film of Ga(010) on V-terminated VB2(0001) / ML-r²SCAN+rVV10 (remark: this method failed a lab check) / work of separation: 3.78 J/m²
BaAu2In3(001) slab (C2/m) / ML-r²SCAN+rVV10 / work function: 2.87 eV